Estimates, from a fitted model

For each compound: ML-estimated θ_D [K]; ML-estimated thermal conductivity λ [W/(m K)]
GdZnGa, 301, 14.7
Pt2O, 219, 32.4
Mg(CdP)2, 285, 2.32
Gd2CdGe2, 269, 9.7
CdGeSe3, 192, 1.04
TiNb4, 265, 19.8
Bi2Pd(SO3)4, 242, 1.87
MnFeB, 643, 21.0
Cd4Ga2Se3S4, 212, 2.01
ScOs3Si2, 384, 12.3
ScAgSe2, 216, 1.08
K3LiCd2Ge2, 192, 1.01
Te2Pt0.8Au0.2, 199, 3.22
Ag8Sr7Si10, 300, 24.4
MnPH5Co2Se4, 241, 2.41
YEr2H2O6, 405, 2.10
VFe12, 449, 24.2
K2Pr3ZnI9Cl4, 132, 0.420
Y2NbSi2Ir2, 311, 4.05
SrCo2Bi2, 163, 8.5
YNd4Au, 160, 2.18
P6/mmm FeSiAg4, 234, 15.0
Sc2NiPdSb2, 352, 4.89
Pd2RuTe2, 209, 12.5